Machine-learning estimates, not calculations

With ML-estimated DFT-HSE06, we obtain for a complex of Si-site Li and interstitial C in β-silicon nitride a binding energy Eb (isolated defects minus complex) for neutral pair from neutral constituents of 5.34 eV.

Calculations on migration of the Si_Zn–Va_Zn pair in zinc(II) selenide (net charge 0) with surrogate DFT-HSE06 yield a migration barrier of 1.91 eV.

Calculations on a complex of Al-site P and Al-site Zr in alpha-aluminium oxide with ML-predicted DFT-HSE06 yield a binding energy Eb (isolated defects minus complex) for P_Al²⁻ + Zr_Al⁺ ⇌ (P_Al-Zr_Al)⁻ of 2.36 eV.

With ML-predicted DFT-HSE06, we obtain for Pt on Si's site next to Sc on Si's site in diamond cubic Si (Fd-3m) a binding energy Eb (isolated defects minus complex) for EF at midgap of 1.03 eV.

Calculations on P on Al's site next to Y on Al's site in wurtzite AlN (P63mc) with estimated DFT-HSE06 yield a binding energy Eb (isolated defects minus complex) for neutral pair from neutral constituents of 0.57 eV.

With ML-estimated DFT-HSE06, we obtain for a complex of Hf-site La and interstitial F in m-hafnium dioxide a binding energy Eb (isolated defects minus complex) for La_Hf⁰ + Fᵢ⁺ ⇌ (La_Hf-Fᵢ)⁺ of 1.68 eV.

With ML-predicted DFT-HSE06, we obtain for a complex of Ga-site Sr and interstitial Be in gallium(III) arsenide a binding energy Eb (isolated defects minus complex) for neutral pair from neutral constituents of 1.73 eV.

With surrogate DFT-HSE06, we obtain for S diffusing interstitially in rutile germanium oxide (doubly positive) a migration barrier of 1.6 eV.

With ML-DFT-r2SCAN, we obtain for migration of the Cr_C–Va_C pair in 3C-silicon carbide (singly positive) a migration barrier of 5.02 eV.

With ML-estimated DFT-HSE06, we obtain for interstitial F next to interstitial K in zinc-blende SiGe (F-43m) (an ordered alloy) (remark: shallow levels aren't counted) a charge-state transition level (2+/0) referenced to the VBM of 0.07 eV.

Calculations on Al diffusing interstitially in α-quartz silicon dioxide (net charge 0) with ML-estimated DFT-r2SCAN yield a migration barrier of 1.11 eV.

With ML-estimated DFT-HSE06, we obtain for Ge on Y's site next to Te on O's site in cubic Y2O3 (Ia-3) a binding energy Eb (isolated defects minus complex) for Ge_Y³⁻ + Te_O⁰ ⇌ (Ge_Y-Te_O)³⁻ of 1.5 eV.

Calculations on S migration by the interstitial mechanism in ZrO2 (P42/nmc) (tetragonal, charge -2) with ML-DFT-HSE06 yield a migration barrier of 1.28 eV.

With estimated DFT-r2SCAN, we obtain for migration of the Na_W–Va_W pair in tungsten a migration barrier of 2.05 eV.

Calculations on a complex of Hf-site B and Hf-site Ti in ordered Hf₀.₅Zr₀.₅O₂ (Pc, No. 7) (atomically ordered alloy) with estimated DFT-HSE06 (remark: shallow levels aren't counted) yield a charge-state transition level (3+/2+) referenced to the VBM of 0.33 eV.

With ML-estimated DFT-HSE06, we obtain for a complex of Hf-site K and Si-site P in zircon-type hafnium orthosilicate a binding energy Eb (isolated defects minus complex) for K_Hf³⁻ + P_Si⁻ ⇌ (K_Hf-P_Si)⁴⁻ of -0.16 eV.

With ML-estimated DFT-HSE06, we obtain for a complex of La-site K and a vacant Al site in rhombohedral lanthanum aluminum oxide (remark: shallow levels aren't counted) a charge-state transition level (0/−) referenced to the VBM of 0.89 eV.

Calculations on a complex of F-site N and F-site Se in calcium fluoride (Fm3̄m, No. 225) with estimated DFT-HSE06 yield a binding energy Eb (isolated defects minus complex) for N_F⁻ + Se_F⁻ ⇌ (N_F-Se_F)²⁻ of 0.23 eV.

Calculations on a complex of O-site Se and interstitial Cu in c-indium sesquioxide with ML-predicted DFT-HSE06 (remark: shallow levels aren't counted) yield a charge-state transition level (7+/6+) referenced to the VBM of 0.01 eV.

With ML-DFT-r2SCAN, we obtain for F migration by the interstitial mechanism in GaN (P63mc) (wurtzite, charge +1) a migration barrier of 1.87 eV.

With ML-DFT-HSE06, we obtain for a complex of Zn-site C and a vacant Zn site in zinc(II) oxide a binding energy Eb (isolated defects minus complex) for neutral pair from neutral constituents of 5.43 eV.

With ML-DFT-HSE06, we obtain for Nb on Ga's site next to Ti on Ga's site in CuAu-I ordered InGaAs2 (P-4m2) (an ordered alloy) a binding energy Eb (isolated defects minus complex) for Nb_Ga²⁺ + Ti_Ga⁺ ⇌ (Nb_Ga-Ti_Ga)³⁺ of -0.48 eV.

With ML-DFT-HSE06, we obtain for a complex of Sc-site Cd and Sc-site Mn in C-type scandium(III) oxide a binding energy Eb (isolated defects minus complex) for Cd_Sc⁻ + Mn_Sc⁻ ⇌ (Cd_Sc-Mn_Sc)²⁻ of -0.14 eV.

With ML-DFT-HSE06, we obtain for a complex of O-site Cl and interstitial Co in sinoite (disilicon dinitride oxide) a binding energy Eb (isolated defects minus complex) for Cl_O⁻ + Coᵢ⁻ ⇌ (Cl_O-Coᵢ)²⁻ of -0.22 eV.

Calculations on a complex of Ti-site Al and Sr-site C in antiferrodistortive strontium titanium oxide with ML-estimated DFT-HSE06 yield a binding energy Eb (isolated defects minus complex) for EF at the CBM of 0.1 eV.

Calculations on a complex of Cu-site Li and a vacant O site in cuprite (dicopper oxide) with surrogate DFT-HSE06 yield a binding energy Eb (isolated defects minus complex) for neutral pair from neutral constituents of -0.27 eV.

With ML-estimated DFT-HSE06, we obtain for a complex of In-site Si and interstitial Ni in indium(III) phosphide a binding energy Eb (isolated defects minus complex) for neutral pair from neutral constituents of 0.15 eV.

With ML-estimated DFT-r2SCAN, we obtain for vacancy-mediated vanadium diffusion on the Pt sublattice in platinum a migration barrier of 1.2 eV.

With surrogate DFT-HSE06, we obtain for a complex of Si-site B and interstitial Co in zircon-type ZrSiO₄ (remark: shallow levels aren't counted) a charge-state transition level (2+/+) referenced to the VBM of 1.33 eV.

With ML-predicted DFT-HSE06, we obtain for a complex of Ga-site Fe and Ga-site La in monoclinic gallia a binding energy Eb (isolated defects minus complex) for neutral pair from neutral constituents of 0.1 eV.

With ML-predicted DFT-HSE06, we obtain for a complex of Mo-site Ge and S-site O in 2H-molybdenum(IV) sulfide (P6₃/mmc, No. 194) a binding energy Eb (isolated defects minus complex) for EF at the VBM of 0.12 eV.

With ML-predicted DFT-HSE06, we obtain for interstitial Cr next to interstitial Na in wurtzite BeO (P63mc) a binding energy Eb (isolated defects minus complex) for EF at the VBM of -1.73 eV.